Estimates, from a fitted model

Table. ML-estimated bulk modulus [GPa].
OTb5Ti3, 68
Ir0.55Rh0.45, 313
CuAsS2 (No. 122), 53
Pt3NiSi8, 171
Al2Mo3N, 235
Ce0.53V0.47, 51
BaZnS2, 52
Er2TeI, 43.3
Mo3.7Si0.3, 266
BaCoGe3, 71
Y2Te2Se2O11, 47.5
Sb2TeCl, 34.6
VNO (No. 122), 100
Ge3Si2As6In2O28, 61
CoSe0.04Te1.96, 81
TiHfTlC, 144
TaCrBi6O13, 73
Na6CuSn2, 22.2
GeBiTe3 (No. 148), 34.4
Fe0.17Hg0.83Se, 49.4
Mo0.84Ru0.16, 276
SmNiSi2, 118
Cr2SbSe6, 41.5
Al2Ge, 71
Ca0.707Sr0.303Sn1.01Fe0.01Si0.98O5, 118
Cs2GeBr6, 11.7
Ce2Al8Rh, 89
Fe0.5Al0.5CrF6, 40.3
Ca5P3O7.83F5.17H0.025, 71
Y2Ge4O11, 157
Pnma Al3P2, 76
YSc3N, 85